These calculated values have been blurred a little, so none is exact

- wurtzite ZnO, vacancy on the Zn site beside a Cl atom occupying an O site: approximate HSE06 pair binding energy for a Fermi level at the conduction band's bottom 2.35 eV